Estimates, from a fitted model

# ML-estimated high-frequency dielectric constant; ML-estimated total thermal conductivity [W/(m K)]; ML-estimated Debye temperature [K]; ML-estimated static dielectric constant; ML-estimated band-gap energy [electron volts]
TiCrAsO6: 4.85 4.95 650 18 2.3
BaGeSnO5: 3.37 2.80 380 12 4.0
Ni7Sb10F8O18: 3.78 2.12 320 10 3.1
Sn3Bi2SeS6: 11.9 0.73 210 52 1.0
Be2SnSiAs4: 10.1 15.6 390 12 1.4
NdSb3O9: 3.90 4.79 450 14 3.5
Ba0.2Sr0.8O (Fm-3m): 3.55 2.85 380 19 4.9
SnS0.2Se1.8: 9.2 2.99 190 18 1.2
Al0.45B0.55N: 4.28 42.9 1200 9 6.0
AgCoS0.309O1.751: 6.7 3.33 320 11 1.6
Cd7BiS12: 7.0 1.13 230 18 1.8
ScReCl7: 3.74 1.43 170 5.3 2.0
AlVW2O8: 6.0 3.86 540 20 1.0
Eu2Cd5SnAs4P2: 14.2 1.30 220 21 0.67
ZrNH: 7.6 9.3 590 24 2.4
Bi0.12Y0.88VO4: 4.11 6.1 440 13 3.4
Ba2Cu(ClO)2: 4.36 2.55 260 9 2.1
PtNF: 7.5 13.9 240 9 1.6
Te8Se3O25: 4.41 1.64 250 15 3.5
Rb3FeTe3: 4.72 0.74 130 8 1.4
Sr6Mo2As2O15: 3.55 1.30 350 12 3.3
YbO2: 4.48 5.8 400 14 3.5
SbI5: 7.2 0.486 99 9 1.5
MnS4Tl6: 9.1 0.55 120 26 1.2
EuBr3: 4.34 1.14 150 8.0 2.4
Nd6SeO12: 3.95 2.26 400 16 3.7
AlKSe2: 4.08 1.59 190 7.9 3.5
SbP (R3m): 28.3 9.7 260 47 1.1
Rb3TeF9: 1.88 0.86 190 5.8 5.4